Surrogate-model predictions

crystal; symmetry; system; method; result
zinc-blende SiGe; -; Na–Ga defect pair (Naᵢ–Ga(Si)), ordered alloy; ML-predicted HSE06 hybrid DFT; pair binding energy for Ga(Si)[-1] + Naᵢ[+1] ⇌ (Ga(Si)–Naᵢ)[0] (isolated defects minus complex) 0.44 eV
tetragonal SrTiO₃; I4/mcm, No. 140; Li–C defect pair (Li(Ti)–C(O)); surrogate HSE06 hybrid DFT; pair binding energy for C(O)[+4] + Li(Ti)[-3] ⇌ (C(O)–Li(Ti))[+1] (isolated defects minus complex) 1.44 eV
HfO₂; Pca2₁, No. 29; F–Se defect pair (Fᵢ–Se(O)); ML-estimated HSE06 hybrid DFT; pair binding energy for Se(O)[+4] + Fᵢ[-1] ⇌ (Se(O)–Fᵢ)[+3] (isolated defects minus complex) 1.96 eV
InGaZnO₄; P2/m, No. 10; N–Al defect pair (Nᵢ–Al(Ga)), ordered alloy; surrogate HSE06 hybrid DFT; pair binding energy for Fermi energy at the conduction band edge (isolated defects minus complex) 0.2 eV
low quartz (SiO₂); -; Cu–Ca defect pair (Cu(Si)–Ca(Si)); ML-HSE06 hybrid DFT; pair binding energy for Ca(Si)[-2] + Cu(Si)[-3] ⇌ (Ca(Si)–Cu(Si))[-5] (isolated defects minus complex) -2.58 eV
CuAu-I ordered InGaAs₂; -; Te–Mo defect pair (Te(As)–Mo(In)), ordered alloy; ML-predicted HSE06 hybrid DFT; pair binding energy for Mo(In)[+1] + Te(As)[+1] ⇌ (Mo(In)–Te(As))[+2] (isolated defects minus complex) -0.2 eV
diamond cubic Si; Fd-3m; B on Si's site next to interstitial Cl; surrogate HSE06 hybrid DFT; pair binding energy for B(Si)[-1] + Clᵢ[+1] ⇌ (B(Si)–Clᵢ)[0] (isolated defects minus complex) 0.77 eV
alpha-Al₂O₃; R-3c, No. 167; Ti–Se defect pair (Ti(Al)–Se(O)); surrogate HSE06 hybrid DFT; pair binding energy for neutral pair from neutral constituents (isolated defects minus complex) 0.28 eV
zircon (ZrSiO₄); -; Sn–Mg defect pair (Sn(Si)–Mg(Zr)); ML-estimated HSE06 hybrid DFT; pair binding energy for Mg(Zr)[+1] + Sn(Si)[0] ⇌ (Mg(Zr)–Sn(Si))[+1] (isolated defects minus complex) 0.55 eV
bixbyite In2O3; Ia-3; La on In's site next to a vacancy of O; surrogate HSE06 hybrid DFT; pair binding energy for Fermi energy at the conduction band edge (isolated defects minus complex) 0.01 eV
beta-Ga₂O₃; -; Ti–Re defect pair (Ti(Ga)–Re(Ga)); estimated HSE06 hybrid DFT; pair binding energy for Re(Ga)[+2] + Ti(Ga)[+1] ⇌ (Re(Ga)–Ti(Ga))[+3] (isolated defects minus complex) -0.66 eV
rhombohedral LaAlO₃; R-3c, No. 167; vacancy–Ta defect pair (V(Al)–Ta(Al)); ML-HSE06 hybrid DFT; pair binding energy for Ta(Al)[+2] + V(Al)[0] ⇌ (Ta(Al)–V(Al))[+2] (isolated defects minus complex) 0.43 eV
AlN; -; Na–Fe defect pair (Na(Al)–Fe(Al)); surrogate HSE06 hybrid DFT; pair binding energy for Fermi energy at the conduction band edge (isolated defects minus complex) -0.95 eV
h-BN; -; Mg–Br defect pair (Mg(B)–Br(N)); surrogate HSE06 hybrid DFT; pair binding energy for Br(N)[0] + Mg(B)[-1] ⇌ (Br(N)–Mg(B))[-1] (isolated defects minus complex) 1.2 eV
4H-SiC; P6₃mc, No. 186; Na–N defect pair (Naᵢ–N(C)); ML-estimated HSE06 hybrid DFT; pair binding energy for neutral pair from neutral constituents (isolated defects minus complex) 0.45 eV
β-Si₃N₄; -; Sn–B defect pair (Sn(Si)–B(Si)); ML-predicted HSE06 hybrid DFT; pair binding energy for Fermi energy at the valence band edge (isolated defects minus complex) 0.32 eV